Formula & Space group & Theory & Vibrational free energy (600 K) [meV/atom] \\
\hline
LaNi2HgN & Cmcm & ML-r2SCAN & -157 \\
Co3Pd & P63/mmc & ML-r2SCAN & -128 \\
BiGe3F15 & R-3c & ML-r2SCAN & -85 \\
LaCa2Si2 & I4/mmm & ML-r2SCAN & -153 \\
ZnInCoWO6 & P1 & ML-r2SCAN+U & -64 \\
FeTaF6 & P-1 & ML-r2SCAN+U & -111 \\
SrCaAuAs & F-43m & ML-r2SCAN+rVV10 & -234 \\
Ni2InWO6 & P1 & ML-r2SCAN+U & -49 \\
AgZr2S4 & Fd-3m & ML-r2SCAN & -143 \\
Ba3LaO3Cl3 & Pnma & ML-r2SCAN & -165 \\
Li2W2O4(ON)4 & P21/c & ML-r2SCAN+rVV10 & -21 \\
Sr4AlVO8 & Cmmm & ML-r2SCAN & -60 \\
Ba6DyO8 & Fm-3m & ML-r2SCAN & -156 \\
BiMnNbO5 & P-1 & ML-r2SCAN+U & -78 \\
BaSiN2 & Cmce & ML-r2SCAN & -35 \\
HoW(AsO4)2 & Ccc2 & ML-r2SCAN+U & -51 \\
Mn4Sb3Se16O & Cm & ML-r2SCAN+rVV10 & -180 \\
C10H14O3S2 & P21 & ML-r2SCAN+rVV10 & 140 \\
NiSb2O6 & P42/mnm & ML-r2SCAN+U & -22 \\
Zr2FePdBi2 & I-42d & ML-r2SCAN & -173 \\
Ti2Mn8Tl9F33 & C2 & ML-r2SCAN+U & -153 \\
Sr3MgIrO6 & R-3c & ML-r2SCAN & -75 \\
potassium chloroaurate & C2/c & ML-r2SCAN+rVV10 & -191 \\
sodium bismuth double tungstate & C2/c & ML-r2SCAN & -65 \\
Rb2BeSiSe4 & P-1 & ML-r2SCAN+rVV10 & -179 \\
Mg10(Br2)(PBr4)6 & R3m & ML-r2SCAN & -185 \\
CsAl(BH4)4 & C2/m & ML-r2SCAN & 129 \\
BaCaFe2O5 & P4/mmm & ML-r2SCAN+U & -68 \\
ordered GeSe0.25S0.75 & P-1 & ML-r2SCAN+rVV10 & -163 \\
Hf2Au21B6 & Fm-3m & ML-r2SCAN & -209 \\
SbS2 & C2/m & ML-r2SCAN+rVV10 & -159 \\
Sc6Nb2SiB6Pt21 & Pmmm & ML-r2SCAN & -150 \\